Provenance: each value below was estimated by a machine-learned model emulating the named method, and none was calculated or measured. Some random noise has been added.

For Ru(0001) deposited over 5.0e14 O atoms per square centimetre on Hf-ended aluminium diboride-type HfB2(0001) (remark: this method has passed no lab check, and failed one on pairs that react), the ML-predicted r2SCAN+rVV10 work of separation is 2.6 J/m2.
When an interface between ScSi (CrB type) and Ge(001) containing an interstitial Co atom (remark: an idealized interface) is treated with ML-predicted r2SCAN, the interfacial segregation energy is -2.3 eV.
Q: What is the ML-predicted r2SCAN segregation energy (energy change on moving the dopant from inside the semiconductor to its most stable interface site) for the WGe2/Si(110) heterointerface hosting the Pt interstitial (remark: an idealized interface)? A: -2.13 eV.
In the ML-predicted r2SCAN description of Er3Si5 on Ge(001) with substitutional B on the Ge site at the interface (remark: an idealized interface), the interfacial dopant segregation energy is -0.9 eV.
The value we adopt for the ML-predicted r2SCAN+rVV10 work of separation (relaxed separated slabs minus the joined interface, per unit area, with the impurity on its preferred side) of an overlayer of Sb(0001) on S-ended 211 MAX-type Ti2SC(0001) with a sheet density of 1.4e15 Cl atoms per cm² at the buried interface (remark: this method has passed no lab check, and failed one on pairs that react) is 0.6 J/m2.
The ML-predicted r2SCAN value of the relaxed separation energy per unit area for Ag(001) on HfSi(111) (FeB structure) with S at an areal density of 2.1 nm^-2 between them (remark: not checked against measurements) is 1.28 J/m2.
The ML-predicted HSE06 data give the pair binding energy for the Fe_i defect next to Ru at a site normally held by Ge in rutile GeO2 (remark: all defects neutral) as 3.5 eV.
Using ML-predicted r2SCAN+rVV10, we find that the relaxed work of separation for the Ru(0001)/rock salt-type MgO(110) interface with an amount of N equivalent to 0.35 ML (remark: this method failed a lab check: a work of adhesion's change between two substrates) is about 2.0 J/m².
For reference, the ML-predicted HSE06 pairing energy (isolated neutral defects minus neutral pair, positive if bound) for one Mn atom in an interstitial position and a single Cl atom replacing O on neighbouring sites in Cu2O is 1.0 eV.
Q: What is the ML-predicted HSE06 defect-pair binding energy (all species neutral, positive for attraction) for P at a site normally held by O and the Pt interstitial in adjacent positions in the TiO2 (I41/amd) lattice? A: 2.8 eV.
The ML-predicted r2SCAN functional places the interfacial work of separation for the Pt(001)/InTaO4(010) (wolframite structure) junction incorporating 0.77 ML of Zr (remark: not checked against measurements) at 2.9 J/m².
